crystal; symmetry; system; method; remark; result
Ti6TaAl3; P21/m, monoclinic; -; ML-r²SCAN; -; formation energy with spin-orbit coupling -0.3 eV/atom
NaLuO2; R-3m, rhombohedral; -; ML-r²SCAN; -; hole mass (along c) 7 m_e
Ti18B24SbP4; P4/mmm, tetragonal; -; ML-r²SCAN; -; cohesive energy 6.3 eV/atom
BaMn2Bi2; P-3m1; -; ML-r²SCAN; -; lowest plasma frequency 0.3 eV
Mg(ClO3)2·2H2O; P21/c, monoclinic; -; ML-r²SCAN+rVV10 shifted to the HSE06 gap; -; birefringence at 589 nm 0.10
CeGeO4; I41/amd, tetragonal; -; ML-r²SCAN; -; vibrational free energy (600 K) -52 meV/atom
Ti6InGa2Cu2NiPd; P-3m1, trigonal; -; ML-r²SCAN; -; density 6.9 g/cm³
GdNbO4; P2/c, monoclinic; -; ML-HSE; -; electronic polarisability 10 Å³ per formula unit
ZrGa/N-terminated diamond (100) interface; -; -; ML-r²SCAN with HSE06 band edges; this method failed a lab check; hole barrier 1.9 eV
Na3Ca2PaS6; C2/m; -; ML-r²SCAN+rVV10 shifted to the HSE06 gap; -; refractive index at 589 nm 2.2
Zr3Ga2Ge20Pt15; Pm, monoclinic; -; ML-r²SCAN; -; cohesive energy with spin-orbit coupling 5.0 eV/atom
SrFeSi2O6; Pbca, orthorhombic; -; ML-r²SCAN; -; predicted band gap with spin-orbit coupling 1.9 eV
Zr5Ge; Cmmm, orthorhombic; -; ML-r²SCAN; -; Poisson ratio 0.35
CdHfMo3O12; P63/m, hexagonal; -; ML-r²SCAN; -; hydrostatic bulk modulus 26 GPa
Ba5O3Se2; Immm; neutral O vacancy, O-rich; ML-r²SCAN; -; change of net moment 0.0 μB
C3H4F2CuN2S; P21/c, monoclinic; -; ML-r²SCAN+rVV10; -; Poisson ratio 0.31
W4Si8N16F; P63/mmc, hexagonal; -; ML-r²SCAN; -; cohesive energy with spin-orbit coupling 6.2 eV/atom
Ti9Sn2Te; P4/mmm, tetragonal; -; ML-r²SCAN; -; interband ε2 (2 eV) 21
Sn15VTe16; Im-3m, cubic; -; ML-r²SCAN+rVV10; -; lead of parallel spins over the best other order 5 meV per magnetic atom
Sc6La2S; P-62m, hexagonal; -; ML-r²SCAN+rVV10; -; density 4.1 g/cm³
Rb4Br3Cl; P3221; -; ML-r²SCAN with spin–orbit coupling; -; valence spin splitting 0.0 meV
Mn3H4As2O8; P-3, trigonal; -; ML-r²SCAN+U; -; elastic constant (C11) 87 GPa
TiBeWN4; P21/c, monoclinic; calculated at 300 K; ML-r²SCAN; -; lattice thermal conductivity 11 W/(m K)
LaAlTeO6; P-31c; -; ML-r²SCAN+U and HSE06; -; ionic permittivity 10
HgPt2F6; P21/c, monoclinic; -; ML-r²SCAN shifted to the HSE06 gap; -; birefringence at long wavelengths 0.21
Fr2MnBr6; Fm-3m, cubic; -; ML-r²SCAN+rVV10 shifted to the HSE06 gap; -; onset of direct absorption at 10 per μm 1.8 eV
CaCo2; I41/amd; -; ML-r²SCAN; -; resistivity times mean free path along best axis 15 ×10⁻¹⁶ Ω m²
Li2Mg4CoPt14; C2/m; -; ML-r²SCAN; -; reflectance (650 nm) 67 %
Pr2TiTl4Pt2O15; P3m1, trigonal; -; ML-r²SCAN+U; -; volume 13 Å³/atom
LuCo8Bi3O16; C2, monoclinic; -; ML-r²SCAN; -; distance to the next valence band 0.03 eV
CaSc2Se3; Immm, orthorhombic; -; ML-r²SCAN; -; Poisson ratio 0.25
SrBaIr2As2; P4mm, tetragonal; -; ML-r²SCAN; -; Poisson ratio 0.26